A fitted model's guesses (not simulated directly)

With ML-r2SCAN+rVV10, we obtain for the (010) surface of AuBi3 in P21/m a surface energy γ of 0.5 J m-2. With ML-DFT (r2SCAN), we obtain for the (11-26) facet of ZnSiP in R3m a surface energy γ of 0.7 J m-2. Calculations on the (01-15) facet of Ti$_{3}$OHf in R-3 with ML-DFT (r2SCAN) yield a surface energy γ of 2.1 J m-2. With ML-DFT (r2SCAN), we obtain for the (0001) facet of W$_{5}$La$_{4}$C$_{3}$ in R3m a surface energy γ of 0.7 J m-2. Calculations on the (0001) facet of K$_{2}$Th$_{5}$Sb$_{2}$Se in R3 with ML-r2SCAN+rVV10 yield a surface energy γ of 0.3 J m-2. With ML-r2SCAN+rVV10, we obtain for the (310) surface of Pm3TlN in Pm-3m a surface energy γ of 1.4 J m-2. With ML-DFT (r2SCAN), we obtain for the (0 1 1) facet of ScTi$_{6}$Pd$_{7}$ in Pmma a surface energy γ of 1.7 J m-2. With ML-DFT (r2SCAN), we obtain for the (1 0 1) facet of WRh$_{2}$ in Cm a surface energy γ of 2.7 J m-2. Calculations on the (0 0 1) facet of V$_{5}$N$_{2}$ in I4/mmm with ML-r2SCAN+rVV10 yield a surface energy γ of 2.4 J m-2. With ML-DFT (r2SCAN), we obtain for the (3 1 0) facet of Zn$_{3}$In$_{8}$Si in P422 a surface energy γ of 0.5 J m-2. With ML-r2SCAN+rVV10, we obtain for the (11-20) surface of Ru2NiSn in P63/mmc a surface energy γ of 1.9 J m-2. Calculations on the (20-21) facet of MoB in P-6m2 with ML-DFT (r2SCAN) yield a surface energy γ of 3.1 J m-2. With ML-r2SCAN+rVV10, we obtain for the (1 1 2) facet of SrSnBi$_{2}$ in I-42d a surface energy γ of 0.4 J m-2. Calculations on the (1 1 2) facet of MgZn$_{7}$ in I4/mmm with ML-DFT (r2SCAN) yield a surface energy γ of 0.7 J m-2. Calculations on the (1 1 0) facet of GdCu$_{3}$As in P4mm with ML-r2SCAN+rVV10 yield a surface energy γ of 1.4 J m-2. With ML-DFT (r2SCAN), we obtain for the (1 1 1) facet of Ti$_{2}$Mn in Cmcm a surface energy γ of 2.2 J m-2.